To the reader: each result here is what a machine-learned model estimates the named functional would give, not a calculation or measurement. Some random noise has been added.

Estimated dopant segregation energy for selenium on the Ge sublattice at the junction of Rh and Ge (110) (remark: an idealized interface) (ML-r2SCAN): -2.2 eV.
For the titanium interstitial at the interface between Co and Si (001) (remark: an idealized interface), the ML-r2SCAN segregation energy (dopant energy at the best interface site minus that inside the semiconductor) is about -1.4 eV.
With ML-r2SCAN, the solute segregation energy (energy with the dopant at its preferred interface site less that with it in the semiconductor) for bismuth substituting for Si at the Ru2Si (Co2Si type)/SiGe (110) interface (remark: an idealized interface) is -1.17 eV.
Within ML-r2SCAN, the best-site segregation energy (interface minus semiconductor interior) for tantalum at an interstitial site at the interface between Y (hcp) and Ge (111) (remark: an idealized interface) comes to about -2.31 eV.
Property: interface segregation energy; system: tin occupying one Si site at the junction of Sr and Si (001) (remark: an idealized interface); ML-r2SCAN value: about -0.78 eV.
As for boron on the Ge sublattice at the junction of BaSi and Ge (111) (remark: an idealized interface), the energy of segregation (dopant at the optimal interface site minus dopant in the semiconductor) with ML-r2SCAN comes out at -0.1 eV.
Using ML-r2SCAN, we find that the best-site segregation energy for an interstitial platinum atom at the Si (001) face beneath a layer of Ni (fcc) (remark: an idealized interface) is -2.5 eV.
Next is hydrogen at an interstitial site at the junction of Sb and Ge (001) (remark: an idealized interface), where ML-r2SCAN puts the interface segregation energy (referenced to the dopant inside the semiconductor, negative if the best interface site attracts it) at -1.2 eV.
Based on ML-r2SCAN, the dopant segregation energy for interstitial gold at the interface between a-AlO1.29N0.14 and Si (001) (remark: an idealized interface; a learned potential made the glass) is estimated at -1.36 eV.
Q: What is the ML-r2SCAN segregation energy per dopant atom for the Co_i defect at the MoSi2/Ge (110) interface (remark: an idealized interface)? A: -2.0 eV.
Next is beryllium at a site normally held by Si at the boundary between Si (111) and a film of Bi (arsenic type) (remark: an idealized interface), where ML-r2SCAN puts the segregation energy (energy change on moving the dopant from inside the semiconductor to its most stable interface site) at -0.93 eV.
If ML-r2SCAN is used for Rh on Si (001) with the Be_Si substitutional defect at the interface (remark: an idealized interface), the resulting bulk-to-interface segregation energy is about -1.4 eV.
